Machine-learning estimates, not calculations

Crystal	Method	Remark	Work of separation [J/m²]
film of Ca (001) on ZrO2 (−111) (baddeleyite type)	ML-r2SCAN+rVV10	this method failed a lab check: a work of adhesion's change between two substrates	1.31
P6/mmm ZrB2(11-20) on P-3m1 BaMg2As2(10-11)	ML-r2SCAN+rVV10	this method failed a lab check: work of separation	1.36